{"compound": "orthorhombic SiS₂(010) covered by tetragonal Fe₂B(001)", "method": "ML-r2SCAN+rVV10", "remark": "this method failed a lab check", "work of separation [J/m²]": 1.30}
{"compound": "P-3m1 Ta2C(01-11) on Pnma LaAsTe(001)", "method": "ML-r2SCAN+rVV10", "remark": "this method failed a lab check", "work of separation [J/m²]": 1.79}
{"compound": "tetragonal Cu₂HgSiTe₄(110) covered by trigonal CaMg₂Sb₂(0001), coincidence cell 3", "method": "ML-r2SCAN+rVV10", "remark": "this method failed a lab check", "work of separation [J/m²]": 0.65}
{"compound": "hexagonal WS₂(0001) covered by fcc Cu(111)", "method": "ML-r2SCAN+rVV10", "remark": "this method failed a lab check", "work of separation [J/m²]": 0.85}
{"compound": "rhombohedral KPrO₂(101̄4) covered by hexagonal Si₃N₄(101̄0), coincidence cell 2", "method": "ML-r2SCAN+rVV10", "remark": "this method failed a lab check", "work of separation [J/m²]": 2.19}
{"compound": "tetragonal AgGaSe₂(110) covered by orthorhombic GeS(100)", "method": "ML-r2SCAN+rVV10", "remark": "this method failed a lab check", "work of separation [J/m²]": 0.27}
{"compound": "Cmcm NbB(010) on Pmn21 Cu2CdSiSe4(010)", "method": "ML-r2SCAN+rVV10", "remark": "this method failed a lab check", "work of separation [J/m²]": 2.39}
{"compound": "AlB2-type YSi₂(112̄0) covered by orthorhombic SrV₂O₆(100)", "method": "ML-r2SCAN+rVV10", "remark": "this method failed a lab check", "work of separation [J/m²]": 1.04}
{"compound": "β-ZrMo₂O₈(001) covered by cubic ScSe(100)", "method": "ML-r2SCAN+rVV10", "remark": "this method failed a lab check", "work of separation [J/m²]": 1.90}
{"compound": "hexagonal AlN(101̄0) covered by anti-ThCr2Si2-type Gd₂BiO₂(101)", "method": "ML-r2SCAN+rVV10", "remark": "this method failed a lab check", "work of separation [J/m²]": 1.61}
{"compound": "orthorhombic NdRhO₃(100) covered by antifluorite Na₂Te(110)", "method": "ML-r2SCAN+rVV10", "remark": "this method failed a lab check", "work of separation [J/m²]": 1.15}
{"compound": "Fm-3m PbTe(100) on P3121 BeF2(10-11)", "method": "ML-r2SCAN+rVV10", "remark": "this method failed a lab check", "work of separation [J/m²]": 0.33}
{"compound": "monoclinic ZrO₂(110) covered by tetragonal CuAl₂(110)", "method": "ML-r2SCAN+rVV10", "remark": "this method failed a lab check", "work of separation [J/m²]": 1.50}
{"compound": "orthorhombic Ta₃N₅(110) covered by fcc Ag(111)", "method": "ML-r2SCAN+rVV10", "remark": "this method failed a lab check", "work of separation [J/m²]": 1.09}
{"compound": "monoclinic Ga₂O₃(100) covered by α-BaCu₂S₂(100), coincidence cell 2", "method": "ML-r2SCAN+rVV10", "remark": "this method failed a lab check", "work of separation [J/m²]": 0.80}
{"compound": "cubic TbHg(111) covered by tetragonal Nb₅Te₄(110)", "method": "ML-r2SCAN+rVV10", "remark": "this method failed a lab check", "work of separation [J/m²]": 1.52}
{"compound": "tetragonal Zr₂Si(101) covered by trigonal MgI₂(011̄1)", "method": "ML-r2SCAN+rVV10", "remark": "this method failed a lab check", "work of separation [J/m²]": 0.97}
{"compound": "tetragonal CuInSe₂(101) covered by trigonal Tm₂O₂S(011̄1)", "method": "ML-r2SCAN+rVV10", "remark": "this method failed a lab check", "work of separation [J/m²]": 0.48}
{"compound": "F-43m ZnTe(110) on P4/nmm BaHI(001)", "method": "ML-r2SCAN+rVV10", "remark": "this method failed a lab check", "work of separation [J/m²]": 0.16}
{"compound": "Fm-3m Co2MnSi(110) on P43212 SiO2(001)", "method": "ML-r2SCAN+rVV10", "remark": "this method failed a lab check", "work of separation [J/m²]": 1.98}
{"compound": "cubic HfN(100) covered by hexagonal Zr₃Al₃C₅(0001)", "method": "ML-r2SCAN+rVV10", "remark": "this method failed a lab check", "work of separation [J/m²]": 2.23}
{"compound": "Fd-3m ZnAl2S4(100) on Fm-3m RbI(100)", "method": "ML-r2SCAN+rVV10", "remark": "this method failed a lab check", "work of separation [J/m²]": 0.26}
{"compound": "cubic ZrRh₃(111) covered by cubic ZnS(110)", "method": "ML-r2SCAN+rVV10", "remark": "this method failed a lab check", "work of separation [J/m²]": 2.30}
{"compound": "Fm-3m TaN(100) on F-43m SiGe(110)", "method": "ML-r2SCAN+rVV10", "remark": "this method failed a lab check", "work of separation [J/m²]": 2.02}